Approximate values from a learned model for known or invented materials.

According to ML-r²SCAN, the (20-25) surface of Pd-Pt compound Pd7Pt6 (space group R-3m) has an electron work function of 5.25 eV.